Formula, Symmetry, System, Theory, Remark, Result
junction between KTaxNb1−xO3 (x = 0.5) and CaHfO3 on BaSnO3(001), -, -, an ML model of a dielectric-dependent hybrid with spin–orbit coupling, this method failed a lab check, conduction band offset Ec(CaHfO3) − Ec(KTa0.5Nb0.5O3) 2.93 eV
a-Hf0.63P0.04N0.33, -, -, ML-DFT (r2SCAN), a learned potential made the glass, mass per unit volume 12.65 g cm⁻³
a-Al2O3 with a Ni3Hf overlayer, -, -, ML-DFT (r2SCAN), a learned potential made the glass, unrelaxed work of adhesion 2.12 J/m2
monoclinic K2B2Se7, C2/c, -, ML-DFT (r2SCAN), -, ε(0) 7.2
a-As0.3Te0.61Se0.09, -, -, ML-r2SCAN+D3, a learned potential made the glass, estimated band gap (tail states excluded) 1.01 eV
triclinic Pu2Li6O7, P-1, -, ML-hybrid DFT (HSE06), -, electronic contribution to the dielectric constant 3.59
CrRhAs2, Pmc21, (010) surface, ML-RPBE, -, OOH adsorption energy (RPBE) 3.39 eV
orthorhombic Co2YCa, Amm2, -, ML-DFT (r2SCAN), -, estimated energy band gap 0.00 eV
trigonal ThNaCsCl6, P-31c, -, ML-r2SCAN+rVV10, -, mh 17.4 m_e
amorphous In48Zn35Zr9Hf8 oxide, -, -, ML-DFT (r2SCAN), a learned potential made the glass, ε(0) 16.7
a-Ga0.12Ge0.41Te0.26Se0.21, -, -, ML-r2SCAN+rVV10, a learned potential made the glass, ΔEf -0.10 eV atom⁻¹
bilayer of Nb2AgCl12, -, -, ML-r2SCAN+rVV10, this method failed a lab check, work of separation 0.213 J/m2